Calculated results with some random noise added

monoclinic HfO2 (P21/c), Si on Hf's site next to Y on Hf's site / approximate HSE06 (remark: the host may rearrange around Si_Hf–Y_Hf(+1)) / double donor level (2+/1+) above Ev -0.02 eV
α-Al2O3 (R-3c), La on Al's site next to Y on Al's site / approximate HSE06 / Eb (isolated defects minus complex) for (La_{Al}-Y_{Al})[1+] from La_{Al}[1+] + Y_{Al}[0] 0.14 eV
wurtzite GaN (P63mc), B on Ga's site next to interstitial F / approximate HSE06 (remark: B_Ga–F_i(+1) can rearrange into a lower defect; B_Ga–F_i can rearrange into a lower defect; the host may rearrange around B_Ga–F_i(+1); F_i can rearrange into a lower defect) / Eb (isolated defects minus complex) for (B_{Ga}-F_{i})[1+] from B_{Ga}[0] + F_{i}[1+] 1.11 eV
4H-SiC (P63mc), O on C's site next to P on C's site / approximate HSE06 / transition level (3+/1+) below Ec 1.67 eV
monoclinic Ga2O3, V_{O}-Li_{Ga} associate / approximate HSE06 / Eb (isolated defects minus complex) for (Li_{Ga}-V_{O})[2-] from Li_{Ga}[2-] + V_{O}[0] 0.67 eV